In0.0625Al0.625Ga0.3125As0.8125P0.1875/AlAs0.1875P0.8125 on GaAs(001) by ML-HSE06+SOC (remark: this method failed a lab check) → hole barrier from the first layer into the second 0.42 eV
In0.4375Al0.4375Ga0.125As/In0.125Al0.0625Ga0.8125As on InP(001) by ML-HSE06+SOC (remark: this method failed a lab check) → hole barrier from the first layer into the second -0.33 eV
Ge/Si$_{0.28125}$Ge$_{0.65625}$Sn$_{0.0625}$ interface, (001) orientation, at the in-plane lattice constant of GaAs by ML-HSE06+SOC (remark: this method failed a lab check) → hole barrier from the first layer into the second 0.12 eV
Al$_{0.5625}$Ga$_{0.4375}$As$_{0.375}$P$_{0.625}$/In$_{0.4375}$Al$_{0.3125}$Ga$_{0.25}$P interface, (001) orientation, at the in-plane lattice constant of GaAs by ML-HSE06+SOC (remark: this method failed a lab check) → hole barrier from the first layer into the second 0.16 eV
Al$_x$Ga$_{1-x}$N (x = 0.3125)/Al$_x$In$_{1-x}$N (x = 0.1875) interface, (0001) orientation, at the in-plane lattice constant of GaN by ML-HSE06+SOC (remark: this method failed a lab check) → hole barrier from the first layer into the second -0.78 eV
In$_{0.4375}$Al$_{0.3125}$Ga$_{0.25}$As/AlSb interface, (110) orientation, at the in-plane lattice constant of InAs by ML-HSE06+SOC (remark: this method failed a lab check) → hole barrier from the first layer into the second -0.29 eV
InAs$_{1-x}$P$_x$ (x = 0.9375)/In$_{0.875}$Ga$_{0.125}$As$_{0.1875}$P$_{0.8125}$ interface, (001) orientation, at the in-plane lattice constant of AlSb by ML-HSE06+SOC (remark: this method failed a lab check) → hole barrier from the first layer into the second -0.09 eV
Si$_{1-x}$Ge$_x$ (x = 0.28125)/Si$_{1-x}$Ge$_x$ (x = 0.375) interface, (001) orientation, at the in-plane lattice constant of Si$_{0.8125}$Ge$_{0.1875}$ by ML-HSE06+SOC (remark: this method failed a lab check) → hole barrier from the first layer into the second -0.10 eV
In$_x$Ga$_{1-x}$As (x = 0.5625)/In$_{0.875}$Ga$_{0.125}$As$_{0.875}$Sb$_{0.125}$ interface, (001) orientation, at the in-plane lattice constant of InAs by ML-HSE06+SOC (remark: this method failed a lab check) → hole barrier from the first layer into the second 0.00 eV
In$_x$Ga$_{1-x}$As (x = 0.6875)/In$_{0.375}$Ga$_{0.625}$As$_{0.5}$Sb$_{0.5}$ interface, (001) orientation, at the in-plane lattice constant of InP by ML-HSE06+SOC (remark: this method failed a lab check) → hole barrier from the first layer into the second -0.48 eV
Al$_{0.0625}$Ga$_{0.9375}$As$_{0.6875}$P$_{0.3125}$/Cd$_x$Mg$_{1-x}$S (x = 0.0625) interface, (001) orientation, at the in-plane lattice constant of Si by ML-HSE06+SOC (remark: this method failed a lab check) → hole barrier from the first layer into the second 2.33 eV
AlAs$_{1-x}$Sb$_x$ (x = 0.875)/In$_{0.4375}$Ga$_{0.5625}$As$_{0.0625}$P$_{0.4375}$Sb$_{0.5}$ interface, (110) orientation, at the in-plane lattice constant of AlSb by ML-HSE06+SOC (remark: this method failed a lab check) → hole barrier from the first layer into the second -0.21 eV
GaAs$_{1-x}$Sb$_x$ (x = 0.5)/GaAs$_{1-x}$Sb$_x$ (x = 0.6875) interface, (001) orientation, at the in-plane lattice constant of AlAs$_{0.625}$Sb$_{0.375}$ by ML-HSE06+SOC (remark: this method failed a lab check) → hole barrier from the first layer into the second -0.21 eV
AlN/In$_{0.25}$Al$_{0.625}$Ga$_{0.125}$N interface, (0001) orientation, at the in-plane lattice constant of Al$_{0.1875}$Ga$_{0.8125}$N by ML-HSE06+SOC (remark: this method failed a lab check) → hole barrier from the first layer into the second -0.45 eV
In$_x$Ga$_{1-x}$Sb (x = 0.1875)/AlAs$_{1-x}$Sb$_x$ (x = 0.9375) interface, (001) orientation, at the in-plane lattice constant of GaSb by ML-HSE06+SOC (remark: this method failed a lab check) → hole barrier from the first layer into the second 0.55 eV
In$_x$Ga$_{1-x}$Sb (x = 0.1875)/GaAs$_{1-x}$Sb$_x$ (x = 0.3125) interface, (001) orientation, at the in-plane lattice constant of Zn$_{0.5625}$Mg$_{0.4375}$Se by ML-HSE06+SOC (remark: this method failed a lab check) → hole barrier from the first layer into the second 0.72 eV
Ge/Si0.15625Ge0.84375 on AlP(001) by ML-HSE06+SOC (remark: this method failed a lab check) → hole barrier from the first layer into the second 0.16 eV
GaN/In$_{0.1875}$Al$_{0.4375}$Ga$_{0.375}$N interface, (0001) orientation, at the in-plane lattice constant of Al$_{0.6875}$Ga$_{0.3125}$N by ML-HSE06+SOC (remark: this method failed a lab check) → hole barrier from the first layer into the second 0.06 eV
In$_{0.125}$Ga$_{0.875}$As$_{0.625}$P$_{0.375}$/In$_x$Al$_{1-x}$P (x = 0.3125) interface, (001) orientation, at the in-plane lattice constant of Al$_{0.1875}$Ga$_{0.8125}$P by ML-HSE06+SOC (remark: this method failed a lab check) → hole barrier from the first layer into the second 0.78 eV
Hg$_{0.5625}$Zn$_{0.3125}$Cd$_{0.125}$S$_{0.125}$Se$_{0.875}$/In$_x$Al$_{1-x}$As (x = 0.3125) interface, (001) orientation, at the in-plane lattice constant of GaAs by ML-HSE06+SOC (remark: this method failed a lab check) → hole barrier from the first layer into the second -0.11 eV
Al$_x$Ga$_{1-x}$Sb (x = 0.375)/AlAs$_{1-x}$Sb$_x$ (x = 0.6875) interface, (110) orientation, at the in-plane lattice constant of GaAs$_{0.125}$Sb$_{0.875}$ by ML-HSE06+SOC (remark: this method failed a lab check) → hole barrier from the first layer into the second 0.51 eV
In$_{0.375}$Ga$_{0.625}$As$_{0.8125}$Sb$_{0.1875}$/In$_{0.5}$Ga$_{0.5}$As$_{0.875}$Sb$_{0.125}$ interface, (001) orientation, at the in-plane lattice constant of InP by ML-HSE06+SOC (remark: this method failed a lab check) → hole barrier from the first layer into the second 0.05 eV
Al0.625Ga0.375As0.125Sb0.875/In0.25Al0.75As on GaSb(001) by ML-HSE06+SOC (remark: this method failed a lab check) → hole barrier from the first layer into the second 0.43 eV
Cd0.125Mg0.875S0.0625Te0.9375/CdTe on GaSb(110) by ML-HSE06+SOC (remark: this method failed a lab check) → hole barrier from the first layer into the second -0.73 eV